Surrogate-model predictions for real and hypothetical materials (not simulated directly).

We ran ML-r2SCAN on amorphous Si0.65Ta0.19Al0.16O1.727N0.192 (remark: a learned potential made the glass) and found that its ΔEf is -2.7 eV atom⁻¹. We ran ML-r2SCAN on the (011) surface of HfZrNi (P21/c) and found that its vacuum work function is 3.6 eV. We ran ML-r2SCAN+rVV10 on a (20-1)-oriented BiCe2Rb3Se6 surface (C2/m) and found that its E_surf is 0.5 J m-2. We ran ML-r2SCAN+rVV10 on amorphous Mg49C8N15H28 (at.%, density 2.416 g/cm³) (remark: a learned potential made the glass) and found that its E-modulus is 107 GPa. When Ba2CaSbO6 (C2/m) is calculated with ML-r2SCAN, the plasma frequency ωp is 1.1 eV. We ran ML-r2SCAN on a (0001)-oriented HgNbTi2B4 surface (P-6m2) and found that its O adsorption energy (r2SCAN) is -2.3 eV. When NiMnS2F2 (P2/c) is calculated with ML-r2SCAN+U and HSE06, the εs is 13. When the junction between Al0.6875Ga0.3125As0.875P0.125 and In0.1875Al0.5Ga0.3125As, (110) orientation, at the in-plane lattice constant of GaAs is calculated with ML-HSE06 + spin-orbit coupling (remark: this method failed a lab check), the VBM of Al0.6875Ga0.3125As0.875P0.125 relative to In0.1875Al0.5Ga0.3125As is -0.3 eV. We ran ML-r2SCAN on Sc2Be3ZnPd (P6/mmm) and found that its shear modulus is 59 GPa. We ran ML-r2SCAN on Tl6AgSnS10 (P21) and found that its heat of formation is -0.3 eV atom⁻¹. We ran ML-r2SCAN+rVV10 on amorphous Zr70Al26Sn4 oxide (remark: a learned potential made the glass) and found that its density (d) is 5.1 g/cm^3. We ran ML-r2SCAN+rVV10 with HSE06 band edges on Fddd RuAl2(001) on R-3 MnTiO3(0001) and found that its VBM of RuAl2 relative to MnTiO3 is 2.6 eV. We ran ML-r2SCAN+U+rVV10 on U2Cs3SCl10 (I4/mmm) and found that its conduction-band effective mass is 12 m_0. We ran ML-DD-RSH-CAM on an oxygen-on-germanium antisite in Ge2O3 (P21/c) (remark: further charges may be stable) and found that its transition level ε(+1/0) measured from the VBM is 1.5 eV. When amorphous (La2O3)0.361(HfO2)0.354(ZrO2)0.286 is calculated with ML-r2SCAN+rVV10 (remark: a learned potential made the glass), the E-modulus is 102 GPa. When amorphous Si69B31 oxynitride with 17% N is calculated with ML-r2SCAN+rVV10 (remark: a learned potential made the glass), the density (d) is 2.2 g/cm^3.